Machine-learning estimates, not calculations

Pm$\bar{3}$m SrTiO$_{3}$(110) with a Fm$\bar{3}$m KBr(110) overlayer by ML-estimated r2SCAN+rVV10 => work of separation (WoS) 0.62 J m⁻²
P6$_{3}$/mmc Co(0001) with a P6$_{3}$/mmc PtSn(10$\bar{1}$0) overlayer by ML-estimated r2SCAN+rVV10 => work of separation (WoS) 2.54 J m⁻²
I4/mmm SnF$_{4}$(001) with a P4/mmm TiAl(101) overlayer by ML-estimated r2SCAN+rVV10 (remark: this method failed a lab check: work of separation) => work of separation (WoS) 2.27 J m⁻²
Fd$\bar{3}$m Ca$_{2}$Ta$_{2}$O$_{7}$(110) with a P6$_{3}$/mcm Ti$_{5}$Si$_{3}$(10$\bar{1}$0) overlayer by ML-estimated r2SCAN+rVV10 (remark: this method failed a lab check: work of separation) => work of separation (WoS) 1.75 J m⁻²
Cmcm TlI(010) with a Pbca HfO$_{2}$(011) overlayer by ML-estimated r2SCAN+rVV10 => work of separation (WoS) 0.64 J m⁻²
R$\bar{3}$c Ga$_{2}$O$_{3}$(0001) with a R$\bar{3}$ ZnPdF$_{6}$(0001) overlayer by ML-estimated r2SCAN+rVV10 => work of separation (WoS) 1.46 J m⁻²
Im$\bar{3}$m Cr(110) with a R32 Ni$_{3}$S$_{2}$(21$\bar{3}$1) overlayer by ML-estimated r2SCAN+rVV10 => work of separation (WoS) 3.22 J m⁻²
Fd$\bar{3}$m Si(110) with a R$\bar{3}$m Y$_{2}$C(0001) overlayer by ML-estimated r2SCAN+rVV10 (remark: this method failed a lab check: work of separation) => work of separation (WoS) 3.31 J m⁻²
Pm$\bar{3}$m SrMg(110) with a P6$_{3}$/mmc Ti$_{2}$AlN(0001) overlayer by ML-estimated r2SCAN+rVV10 => work of separation (WoS) 2.22 J m⁻²
Cu$_{3}$Au(111)/CeO$_{2}$(111) by ML-estimated r2SCAN+rVV10 (remark: this method failed a lab check: a work of adhesion's change between two substrates) => interfacial cleavage energy 1.05 J m⁻²
Fm-3m KI(100) on Pnnm RuP2(010) by ML-estimated r2SCAN+rVV10 => work of separation (WoS) 0.41 J m⁻²
P2$_{1}$/m Ir$_{4}$Si$_{5}$(001) with a Fm$\bar{3}$m Pb(111) overlayer by ML-estimated r2SCAN+rVV10 => work of separation (WoS) 2.03 J m⁻²
Pm-3m VRh3(100) on P4/mmm FePd(101) by ML-estimated r2SCAN+rVV10 => work of separation (WoS) 4.31 J m⁻²
P$\bar{4}$m2 AlInAs$_{2}$(100) [zincblende (110)] with a Fd$\bar{3}$m ZnAl$_{2}$O$_{4}$(110) overlayer by ML-estimated r2SCAN+rVV10 => work of separation (WoS) 1.68 J m⁻²
Pm-3m PdCu3(100) on P63/mmc LaSeF(10-10) by ML-estimated r2SCAN+rVV10 (remark: this method failed a lab check: work of separation) => work of separation (WoS) 0.5 J m⁻²
P4/nmm BiOI(001) with a R$\bar{3}$m CuFeO$_{2}$(01$\bar{1}$2) overlayer by ML-estimated r2SCAN+rVV10 => work of separation (WoS) 0.29 J m⁻²
Re(0001)/rutile-type TiO$_{2}$(100) by ML-estimated r2SCAN+rVV10 (remark: this method failed a lab check: a work of adhesion's change between two substrates) => interfacial cleavage energy 1.37 J m⁻²
P6$_{3}$/mmc Tl(0001) with a Fm$\bar{3}$m TaC(100) overlayer by ML-estimated r2SCAN+rVV10 => work of separation (WoS) 1.06 J m⁻²
Pmc2$_{1}$ ScAlN$_{2}$(100) [wurtzite (11-20)] with a Pm$\bar{3}$m YZn(100) overlayer by ML-estimated r2SCAN+rVV10 (remark: this method failed a lab check: work of separation) => work of separation (WoS) 2.3 J m⁻²
P6$_{3}$/mmc NiSb(0001) with a Pm$\bar{3}$m SrTl(110) overlayer by ML-estimated r2SCAN+rVV10 => work of separation (WoS) 2.2 J m⁻²
Pbam Bi$_{2}$Al$_{4}$O$_{9}$(010) with a Fm$\bar{3}$m KBr(110) overlayer by ML-estimated r2SCAN+rVV10 => work of separation (WoS) 0.31 J m⁻²
Pm$\bar{3}$m KMgF$_{3}$(100) with a C2/m PaOBr$_{3}$(10$\bar{1}$) overlayer by ML-estimated r2SCAN+rVV10 => work of separation (WoS) 0.2 J m⁻²
NiAl(110) on RhSi(110) (FeSi structure) by ML-estimated r2SCAN+rVV10 (remark: this method has passed no lab check, and failed one on pairs that react) => interfacial cleavage energy 2.82 J m⁻²
I4/mmm In(001) on Pm-3m Ni3Si(100) by ML-estimated r2SCAN+rVV10 => work of separation (WoS) 3.39 J m⁻²
Fd-3m LiZn(110) on P-3m1 Zr5Te6(11-20) by ML-estimated r2SCAN+rVV10 => work of separation (WoS) 1.47 J m⁻²
P6$_{3}$/mmc Re(0001) with a P2$_{1}$3 PtAl(110) overlayer by ML-estimated r2SCAN+rVV10 => work of separation (WoS) 3.54 J m⁻²
Cmcm HfTe5(010) on R-3m Ge4As2Te7(0001) by ML-estimated r2SCAN+rVV10 (remark: this method failed a lab check: work of separation) => work of separation (WoS) 0.24 J m⁻²
Fd$\bar{3}$m Si(111) with a Fm$\bar{3}$m BaSe(100) overlayer by ML-estimated r2SCAN+rVV10 => work of separation (WoS) 0.95 J m⁻²
I4/mcm AgAuF$_{4}$(100) with a F$\bar{4}$3m AlAs(100) overlayer by ML-estimated r2SCAN+rVV10 => work of separation (WoS) 3.38 J m⁻²
Pm-3m Mg3NF3(100) on Fd-3m ZnCr2O4(100) by ML-estimated r2SCAN+rVV10 => work of separation (WoS) 1.71 J m⁻²
Pm$\bar{3}$m TiRu(100) with a P6$_{3}$/mmc Sr(10$\bar{1}$0) overlayer by ML-estimated r2SCAN+rVV10 => work of separation (WoS) 2.2 J m⁻²
I41/amd YSi2(101) on Fm-3m HgPo(100) by ML-estimated r2SCAN+rVV10 => work of separation (WoS) 1.44 J m⁻²